orthorhombic AgCs2Sb [No. 63] by ML-HSE06 hybrid DFT → reflectivity below the band gap 0.185
Na2Ca4MgIn2S9 [R3] by ML-HSE06 hybrid DFT → reflectivity below the band gap 0.132
Cs2LiPaSe4 [P2/m] by ML-r²SCAN and r²SCAN+rVV10 → reflectivity below the band gap 0.154
Li2TiN2 [I41/acd] by ML-r2SCAN meta-GGA → reflectivity below the band gap 0.168
monoclinic ordered Ba0.25Sr0.5Ca0.25Se [No. 10] by ML-r²SCAN and r²SCAN+rVV10 → reflectivity below the band gap 0.141
triclinic Na2BMoO4F3 [No. 2] by ML-r2SCAN meta-GGA → reflectivity below the band gap 0.0517
orthorhombic Y2Mg3O7 [No. 36] by ML-HSE06 hybrid DFT → reflectivity below the band gap 0.088
hexagonal Zr3Zn2O8 [No. 186] by ML-HSE06 hybrid DFT → reflectivity below the band gap 0.111